Machine-learning estimates, not calculations

According to estimated r2SCAN+rVV10, Ce (111) bonded to ZrSi (210) (remark: this method has passed no lab check, and failed one on pairs that react) has an ideal work of separation of 2.66 J m⁻². According to estimated r2SCAN+rVV10, a NbSb2 (20-1) (C2/m)/Y2C (0001) (R-3m) junction has an ideal work of separation of 2.6 J m⁻². At the estimated r2SCAN+rVV10 level, a Ba3SnO (111) (Pm-3m)/AuSn (0001) (P63/mmc) junction shows an ideal work of separation of 2.16 J m⁻². According to estimated r2SCAN+rVV10, Cr (110) bonded to OsB2 (110) (remark: this method has passed no lab check, and failed one on pairs that react) has an ideal work of separation of 4.7 J m⁻². According to estimated r2SCAN+rVV10, Fm-3m LaMg3(100) on I4/mmm MoSi2(110) has an ideal work of separation of 2.33 J m⁻². At the estimated r2SCAN+rVV10 level, an YbIn (111) (Pm-3m)/InSb (100) (F-43m) junction (remark: this method failed a lab check: work of separation) shows an ideal work of separation of 1.45 J m⁻². According to estimated r2SCAN+rVV10, a Ti2AlC (0001) (P63/mmc)/Cu2S (100) (P43212) junction (remark: this method failed a lab check: work of separation) has an ideal work of separation of 2.91 J m⁻². According to estimated r2SCAN+rVV10, Cmcm YGe(010) on Cmcm AgCuS(001) (remark: this method failed a lab check: work of separation) has an ideal work of separation of 2.1 J m⁻². At the estimated r2SCAN+rVV10 level, Fm-3m LaSb(100) on Pm-3m LaPd3(100) shows an ideal work of separation of 2.3 J m⁻². According to estimated r2SCAN+rVV10, a TaAs2 (20-1) (C2/m)/Na2Te (111) (Fm-3m) junction (remark: this method failed a lab check: work of separation) has an ideal work of separation of 0.43 J m⁻². According to estimated r2SCAN+rVV10, an Y3Ge5 (011) (Fdd2)/BaTiO3 (100) (Amm2) junction (remark: this method failed a lab check: work of separation) has an ideal work of separation of 1.95 J m⁻². At the estimated r2SCAN+rVV10 level, a ZrGe2 (010) (Cmcm)/Rb2Se (110) (Fm-3m) junction (remark: this method failed a lab check: work of separation) shows an ideal work of separation of 0.74 J m⁻². According to estimated r2SCAN+rVV10, Ce(111) on Ca-ended CaZrO3(010) (orthorhombic perovskite structure) (remark: this method failed a lab check: a work of adhesion's change between two substrates) has an ideal work of separation of 1.35 J m⁻². According to estimated r2SCAN+rVV10, a Pd (110) (Fm-3m)/Ni3Si (110) (Pm-3m) junction has an ideal work of separation of 4.66 J m⁻². At the estimated r2SCAN+rVV10 level, an IrO2 (110) (P42/mnm)/Ba5Sb4 (100) (Cmce) junction (remark: this method failed a lab check: work of separation) shows an ideal work of separation of 2.52 J m⁻². At the estimated r2SCAN+rVV10 level, a Na2O (110) (Fm-3m)/HgCdTe2 (100) (P-4m2) [zincblende (110)] junction shows an ideal work of separation of 0.65 J m⁻².